Machine-learning estimates, not calculations

2H-AgAlO2(10-10)/tetragonal Cu2ZnGeSe4(101) interface
functional: surrogate r2SCAN+rVV10
work of separation: 0.7 J/m²

cubic PbSe(100)/tetragonal Cu2CdSiTe4(001) interface
functional: surrogate r2SCAN+rVV10
work of separation: 0.5 J/m²

bcc Na(110)/orthorhombic LaRh(010) interface
functional: surrogate r2SCAN+rVV10
work of separation: 0.6 J/m²

rhombohedral Bi2Se3(0001)/monoclinic AlNbO4(001) interface
functional: surrogate r2SCAN+rVV10
work of separation: 0.2 J/m²

P6/mmm LaCu2(0001) on Cmcm YSi(010)
functional: surrogate r2SCAN+rVV10
work of separation: 2.5 J/m²

Ca(111) on YTaO4(010) (M′-fergusonite structure)
functional: surrogate r2SCAN+rVV10
remark: this method failed a lab check: a work of adhesion's change between two substrates
work of separation: 1.2 J/m²

MAX-phase Ti2GaN(0001)/triclinic CaGe2O5(10-1) interface
functional: surrogate r2SCAN+rVV10
remark: this method failed a lab check: work of separation
work of separation: 4.2 J/m²

rhombohedral ZnSnF6(01-12)/orthorhombic AlGaN2(010) [wurtzite (10-10)] interface
functional: surrogate r2SCAN+rVV10
work of separation: 0.8 J/m²

hexagonal Pm(0001)/tetragonal Ba2PbO4(112) interface
functional: surrogate r2SCAN+rVV10
remark: this method failed a lab check: work of separation
work of separation: 3.1 J/m²

cubic Ta3Al2C(100)/anti-Ruddlesden-Popper Ca4P2O(001) interface
functional: surrogate r2SCAN+rVV10
remark: this method failed a lab check: work of separation
work of separation: 1.7 J/m²

C15 LuIr2(111)/hexagonal Co(10-11) interface
functional: surrogate r2SCAN+rVV10
work of separation: 4.1 J/m²

bcc Nb(110)/cubic Mo3Ga(111) interface
functional: surrogate r2SCAN+rVV10
work of separation: 4.6 J/m²

A15 Nb3Au(110)/rhombohedral RbLaO2(10-14) interface
functional: surrogate r2SCAN+rVV10
remark: this method failed a lab check: work of separation
work of separation: 1.3 J/m²

cubic TiN(100)/orthorhombic Fe3Al2Si4(001) interface
functional: surrogate r2SCAN+rVV10
work of separation: 2.8 J/m²

orthorhombic Ni3B(001)/cubic PtAl(110) interface
functional: surrogate r2SCAN+rVV10
work of separation: 3.7 J/m²

cubic Fe(100)/fluorite CaF2(111) interface
functional: surrogate r2SCAN+rVV10
remark: this method failed a lab check: work of separation
work of separation: 0.5 J/m²

InSe(0001) (P-6m2)/hexagonal AlN(0001)A interface
functional: surrogate r2SCAN+rVV10
work of separation: 0.3 J/m²

R-3m CdCl2(0001) on Pc Ag2ZnSiS4(010)
functional: surrogate r2SCAN+rVV10
work of separation: 0.3 J/m²

orthorhombic CuTe(001)/cubic LaPd3(111) interface
functional: surrogate r2SCAN+rVV10
work of separation: 1.2 J/m²

Fm-3m ThP(100) on Pm-3m TmIn3(100)
functional: surrogate r2SCAN+rVV10
work of separation: 1.5 J/m²

orthorhombic GeSe(100)/cubic Si(100) interface
functional: surrogate r2SCAN+rVV10
work of separation: 1 J/m²

hexagonal NbB2(11-20)/hexagonal LaZn5(10-10) interface
functional: surrogate r2SCAN+rVV10
work of separation: 3.2 J/m²

rhombohedral MgPSe3(0001)/hexagonal GaN(0001)A interface
functional: surrogate r2SCAN+rVV10
work of separation: 1.1 J/m²

Pm-3m PdCu3(110) on Pm-3n Mo3Ge(100)
functional: surrogate r2SCAN+rVV10
work of separation: 4.1 J/m²

hexagonal Dy(0001)/cubic ScPt(110) interface
functional: surrogate r2SCAN+rVV10
work of separation: 2.6 J/m²

tetragonal Pd4S(100)/rhombohedral LaAlO3(01-12) interface
functional: surrogate r2SCAN+rVV10
remark: this method failed a lab check: work of separation
work of separation: 1.8 J/m²

fcc Ag(100)/chalcopyrite CuBS2(110) interface
functional: surrogate r2SCAN+rVV10
remark: this method failed a lab check: work of separation
work of separation: 0.8 J/m²

tetragonal MnGa(001)/CsCl-type TmTl(100) interface
functional: surrogate r2SCAN+rVV10
work of separation: 2.8 J/m²

cubic La(110)/cubic LaRu2(110) interface
functional: surrogate r2SCAN+rVV10
work of separation: 3.3 J/m²

cubic AuZn(111)/cubic HfW2(100) interface
functional: surrogate r2SCAN+rVV10
work of separation: 4 J/m²

cubic ZrMo2(111)/rhombohedral TlBiTe2(0001) interface
functional: surrogate r2SCAN+rVV10
remark: this method failed a lab check: work of separation
work of separation: 1.7 J/m²

orthorhombic RuB2(100)/cubic Rb2S(111) interface
functional: surrogate r2SCAN+rVV10
remark: this method failed a lab check: work of separation
work of separation: 0.7 J/m²